Surrogate-model predictions

formula & symmetry & system & method & remark & result \\
\hline
Hf0.5Zr0.5O2 in hafnia's polar orthorhombic form, with Hf and Zr in alternate (001) planes & - & Mn at a site normally held by Hf next to Ca occupying one Zr site & surrogate HSE06 & shallow levels aren't counted & depth of the +2/+1 level below the CBM 5.09 eV \\
m-HfO2 & - & P replacing a Hf atom beside Mg on the Hf site & estimated HSE06 & shallow levels aren't counted & CBM-referenced depth of ε(+1/-1) 4.36 eV \\
wurtzite AlN & - & C_Al substitution paired with Zn in place of one Al atom & estimated HSE06 & shallow levels aren't counted & distance of the 0/-2 level below the conduction band 1.08 eV \\
wurtzite GaN & P63mc & single P atom replacing N and an interstitial Mn atom side by side & surrogate HSE06 & shallow levels aren't counted & +1/0 transition level relative to the CBM (downward) 0.72 eV \\
wurtzite BeO & - & I-on-O substitution and a single Y atom replacing Be on neighbouring sites & surrogate HSE06 & shallow levels aren't counted & 0/-1 transition level relative to the CBM (downward) 0.97 eV \\
3C-SiC & - & interstitial F atom directly beside Sn at a site normally held by C & surrogate HSE06 & shallow levels aren't counted & charge transition level (+1/0) below the conduction band minimum 1.22 eV \\
β-Si3N4 & P63/m & nearest-neighbor pair of C substituting for Si and substitutional B on the Si sublattice & surrogate HSE06 & shallow levels aren't counted & CBM-referenced depth of ε(+1/0) 5.36 eV \\